Values estimated by a neural network for materials that may not exist (not first-principles results)

TaN (100)/ML GaS contact | ML-r²SCAN+rVV10 | work per unit area to rigidly separate the interface: 2.09 J/m^2
monolayer α-In2Se3 (octahedral In down) on Td-MoTe2 | ML-r²SCAN+rVV10 | work per unit area to rigidly separate the interface: 0.27 J/m^2